Rough figures, taken from calculations and perturbed at random

We ran approximate HSE06 on Zn in place of one Al atom beside a Ga atom occupying an Al site in sapphire (Al2O3) and found that its binding energy for Ga_Al(0) + Zn_Al(+1) → Ga_Al–Zn_Al(+1) is 0.38 eV. When the nearest-neighbour configuration of the S-on-O substitution and substitutional Ge on the Si site in alpha-quartz SiO2 (P3221) is calculated with approximate HSE06, the 0/-1 ionization level above the VBM is 6.82 eV. When N replacing an O atom beside substitutional C on the O sublattice in monoclinic HfO2 is calculated with approximate HSE06 (remark: a level of C_O–N_O may be missing), the (+1/-3) level measured from the valence band maximum is 3.84 eV. We ran approximate HSE06 on a complex of a P atom occupying a Si site and a missing Hf atom in HfSiO4 (I41/amd) (remark: the host may rearrange around P_Si–v_Hf(+2); the host may rearrange around P_Si–v_Hf(+1); P_Si–v_Hf can rearrange into a lower defect) and found that its transition level below conduction band (+2/+1) is 6.59 eV. When Zn on Ga's site next to Zn on Ga's site in cubic GaAs is calculated with approximate HSE06, the neutral complex dissociation energy is -0.11 eV. We ran approximate HSE06 on a complex of Be replacing an Al atom and a Be_Al substitution in wurtzite AlN (remark: the host may rearrange around Be_Al–Be_Al(+1)) and found that its binding energy for Be_Al(0) + Be_Al(0) + h⁺ → Be_Al–Be_Al(+1) is 1.36 eV. When Br(i) in charge state +1 in quartz-type GeO2 is calculated with approximate HSE06, the migration barrier (along [0 0 1]) is 1.15 eV. When interstitially diffusing W in charge state +6 in ZrSiO4 (zircon-type) is calculated with approximate r2SCAN, the activation energy for migration (along [0 0 1]) is 1.57 eV. We ran approximate HSE06 on a complex of S at a C site and a C atom at an interstitial site in 4H-SiC (remark: S_C–C_i(+3) is lower with its parts further apart; the host may rearrange around S_C–C_i(+3)) and found that its stabilization energy of the pair in S_C(+2) + C_i(+1) → S_C–C_i(+3) is -2 eV. When a Mg vacancy next to a V_Mg vacancy in rock-salt MgO is calculated with approximate HSE06 (remark: v_Mg–v_Mg(0) can rearrange into a lower defect; the host may rearrange around v_Mg–v_Mg(0)), the binding energy (positive if they attract) (between neutral defects) is 1.33 eV. When the nearest-neighbour pair of the N-on-Te substitution and P at a site normally held by Te in zinc-blende ZnTe is calculated with approximate HSE06 (remark: the host may rearrange around N_Te–P_Te(+2)), the thermodynamic +2/-2 level above the valence band is 0.55 eV. We ran approximate HSE06 on Zn on In's site in bixbyite In2O3 (remark: the host may rearrange around Zn_In(+1)) and found that its E(+1/0) − E_VBM is 1.21 eV. We ran approximate HSE06 on the C-on-Ga substitution adjacent to one F atom in an interstitial position in wurtzite GaN (remark: C_Ga–F_i can rearrange into a lower defect; F_i can rearrange into a lower defect) and found that its binding energy (positive if they attract) (C_Ga(+1) + F_i(0) → C_Ga–F_i(+1)) is 1.81 eV. When Mn migration by the interstitial mechanism in AlAs (F-43m) (zinc-blende, charge +2, unpaired electrons: 5) is calculated with approximate HSE06, the activation energy for migration (in all three dimensions) is 0.79 eV. We ran approximate HSE06 on the 1NN complex of Mg occupying one Zr site with the Ti_Zr substitutional defect in monoclinic ZrO2 and found that its 0/-2 ionization level above the VBM is 1.52 eV. When the Ga_Ge-S_Ge pair in germanium is calculated with approximate HSE06, the complex binding energy for total charge 0 is 0.85 eV.